# Values estimated by a neural network for possibly hypothetical materials (not simulated directly)

We ran ML-r2SCAN on CaHfN2 (P4/nmm) (at 300 K) and found that its isotopically pure lattice thermal conductivity is 9.2 W/(m·K). When trigonal BaMgS2 (No. 152) is calculated with ML-r2SCAN, the average LTC at 300 K excluding isotope scattering, from r2SCAN Boltzmann transport calculations is 2.23 W/(m·K). We ran ML-r2SCAN on HfW4Te8 (F-43m) and found that its average LTC at 300 K excluding isotope scattering, from r2SCAN Boltzmann transport calculations is 5.6 W/(m·K). When cubic Sr2ZrSnO6 (No. 225) (temp. 300 K) is calculated with ML-r2SCAN, the isotopically pure lattice thermal conductivity is 4.2 W/(m·K). When tetragonal TiGeO3 (No. 87) (temp. 300 K) is calculated with ML-r2SCAN+rVV10, the isotopically pure lattice thermal conductivity is 3.6 W/(m·K). When tetragonal CsHf2N3 (No. 139) (temp. 300 K) is calculated with ML-r2SCAN, the isotopically pure lattice thermal conductivity is 15.3 W/(m·K). When orthorhombic Cs5ScO4 (No. 59) (temp. 300 K) is calculated with ML-r2SCAN, the isotopically pure lattice thermal conductivity is 0.69 W/(m·K). We ran ML-r2SCAN+rVV10 on Mg3MoSeS3 (P-1) and found that its average LTC at 300 K excluding isotope scattering, from r2SCAN Boltzmann transport calculations is 4.8 W/(m·K). When triclinic K4Li8SiGe3Te16 (No. 2) (temp. 300 K) is calculated with ML-r2SCAN+rVV10, the isotopically pure lattice thermal conductivity is 0.37 W/(m·K). We ran ML-r2SCAN+rVV10 on triclinic C28H46Pb (No. 2) and found that its average LTC at 300 K excluding isotope scattering, from r2SCAN Boltzmann transport calculations is 1.15 W/(m·K). When B2SO6 (I-42m) (at 300 K) is calculated with ML-r2SCAN, the isotopically pure lattice thermal conductivity is 20.8 W/(m·K). When monoclinic Ca3Cu8O11 (No. 10) (temp. 300 K) is calculated with ML-r2SCAN+U, the isotopically pure lattice thermal conductivity is 5.3 W/(m·K).